Machine-learning estimates, not calculations

Q: What does surrogate HSE06 give for a complex of a fluorine-for-oxygen substitution and a silicon-for-oxygen substitution in m-HfO2?
A: The pairing energy for F_O¹⁺ + Si_O⁶⁺ ⇌ (F_O-Si_O)⁷⁺ (isolated defects minus complex) is -1.1 eV.